Estimates from a network trained on simulations (not calculations).

Calculations on HfH8SeN9 (space group C2/m) with ML-r2SCAN+SOC yield a CB spin-splitting coefficient α of 0.0000 eV Å.

Calculations on K2NaPrF6 (space group Fm-3m) with ML-r2SCAN+SOC yield a CB spin-splitting coefficient α of 0.0000 eV Å.

Calculations on Mg15ZnO16 (space group P4/mmm) with ML-r2SCAN+SOC yield a CB spin-splitting coefficient α of 0.0000 eV Å.

With ML-r2SCAN+SOC, we obtain for TiTaN3 (space group R-3) a CB spin-splitting coefficient α of 0.0000 eV Å.

Calculations on RbK2MgF5 (space group Immm) with ML-r2SCAN+SOC yield a CB spin-splitting coefficient α of 0.0000 eV Å.

With ML-r2SCAN+SOC, we obtain for AgCu₃Ga₄Se₄ (space group C2, no. 5) a CB spin-splitting coefficient α of 0.1499 eV Å.

With ML-r2SCAN+SOC, we obtain for TiK₈Se₆ (space group Pmn2₁, no. 31) a CB spin-splitting coefficient α of 0.0668 eV Å.

Calculations on Sn₂Ba₃P₄ (space group P2₁/c, no. 14) with ML-r2SCAN+SOC yield a CB spin-splitting coefficient α of 0.0000 eV Å.

With ML-r2SCAN+SOC, we obtain for ThMg2TiAsN3 (space group P-1) a CB spin-splitting coefficient α of 0.0000 eV Å.

With ML-r2SCAN+SOC, we obtain for AcLi₃N₂ (space group Ia3̄, no. 206) a CB spin-splitting coefficient α of 0.0000 eV Å.

With ML-r2SCAN+SOC, we obtain for AlCoVLi (space group F4̄3m, no. 216) a CB spin-splitting coefficient α of 0.0802 eV Å.

Calculations on InKRb₂F₆ (space group C2/m, no. 12) with ML-r2SCAN+SOC yield a CB spin-splitting coefficient α of 0.0000 eV Å.